Surrogate-model predictions for real and hypothetical materials

ML-r²SCAN+rVV10 predicts that cubic strontium zirconate (100) with a diniobium carbide (011) overlayer (remark: this method failed a lab check) has an ideal work of separation (W$_{sep}$) of 2.27 J/m^2.
ML-RPBE gives the (111) surface of Bi2W3InO11 in Pn-3 a RPBE adsorption energy of Cl of -1.23 eV.
ML-r2SCAN predicts that RbNaLiInIrF$_{11}$ in No. 14 has an average LTC at 300 K excluding isotope scattering, from r2SCAN Boltzmann transport calculations of 0.76 W m⁻¹ K⁻¹.
ML-r2SCAN predicts that (Tc,Gd)O$_{x}$-inserted amorphous SiO$_{2}$/HfO$_{2}$ (inserted cations: 75% Tc, 25% Gd) (remark: a learned potential made the glass; this method failed a lab check; the HfO2 is largely crystalline) has a change in threshold voltage of -0.258 V.
ML-HSE06 predicts that amorphous Ge30As7S43Te20 (remark: a learned potential made the glass) has an estimated energy gap excluding band tails of 1.99 eV.
ML-r²SCAN+U predicts that a neutral vacant cobalt site in Mg$_{8}$Co$_{8}$O$_{23}$ in No. 107 (cobalt chemical potential at its upper limit) has an E$_{f}$ of 5.79 eV.
ML-r2SCAN predicts that a-ZrO$_{2}$ with a Hf$_{3}$Al overlayer (remark: a learned potential made the glass) has an unrelaxed work of separation of 4.01 J/m^2.
ML-HSE06 predicts that Ca$_{4}$Nb$_{3}$F$_{23}$ in No. 9 has an estimated electronic band gap of 6.37 eV.
ML-r2SCAN predicts that Mn2Al16Ni7B16Sb27 in C2/m has a formation energy of -0.10 eV/atom.
ML-r²SCAN+rVV10 predicts that monolayer SnSe on Re(0001) has an unrelaxed work of separation W$_{sep}$ of 2.65 J/m^2.
ML-HSE06 predicts that Cr$_{11}$Si$_{24}$Te(101) surface in No. 22 (from the bulk band edges) has an IP of 4.79 eV.
an ML model of a learned potential predicts that amorphous (SrO)$_{0.452}$(Y$_{2}$O$_{3}$)$_{0.19}$(SiO$_{2}$)$_{0.357}$ has a mass density (ρ) of 4.18 g/cm³.
ML-r2SCAN predicts that Sm$_{2}$LiTe(010) surface in No. 63 has a work function φ of 3.30 eV.
ML-r2SCAN gives Ca$_{2}$Sn(0001) surface in No. 194 a surface energy γ of 0.62 J/m^2.
ML-r2SCAN predicts that Ba$_{20}$Sr$_{3}$Ag$_{16}$Bi in No. 160 has an ω$_{p}$ of 1.65 eV.
ML-r2SCAN predicts that CdCoON in No. 129 (T/K = 300) has an isotopically pure lattice thermal conductivity of 9.9 W m⁻¹ K⁻¹.
ML-r2SCAN gives MnPtTe$_{4}$ in No. 12 an ω$_{p}$ of 3.31 eV.
ML-r2SCAN predicts that the Au_Pd + Pd_Au antisite pair in Ba$_{3}$PdAu$_{2}$Al$_{9}$ in No. 129 (charge: 0) has a ΔE for site exchange of a nearby atom pair of -0.06 eV.
ML-HSE06 predicts that indium substituting for cadmium in Pb$_{2}$CdSiSe$_{4}$ in No. 31 (remark: further charges may be stable) has a trap level E$_{t}$ − E$_{v}$ (1+/0) of 0.69 eV.
an ML model of a dielectric-dependent hybrid with spin–orbit coupling gives the β-(Al$_{x}$Ga$_{1-x}$)$_{2}$O$_{3}$ (x = 0.375)/β-(In$_{x}$Ga$_{1-x}$)$_{2}$O$_{3}$ (x = 0.25) heterojunction, pseudomorphic on β-Al$_{2}$S$_{3}$($\bar{2}$01) (remark: this method failed a lab check) a CBO (β-In$_{0.5}$Ga$_{1.5}$O$_{3}$ relative to β-Al$_{0.75}$Ga$_{1.25}$O$_{3}$) of -1.01 eV.
ML-r2SCAN predicts that Cs$_{3}$BP$_{2}$ in No. 15 has an average LTC at 300 K excluding isotope scattering, from r2SCAN Boltzmann transport calculations of 0.48 W m⁻¹ K⁻¹.
ML-r²SCAN+rVV10 gives Ca$_{4}$Te$_{2}$OS in No. 160 a conduction-band effective mass of 0.56 m₀.
ML-r²SCAN+rVV10 with HSE06 band edges gives an iron (110)/SrMg$_{2}$Sb$_{2}$ (0001) Schottky contact, fit 2 (remark: this method failed a lab check) a barrier height Φ$_{Bn}$ of 0.29 eV.
ML-HSE06 predicts that NaEu(SO$_{4}$)$_{2}$ in No. 11 has an estimated electronic band gap of 2.59 eV.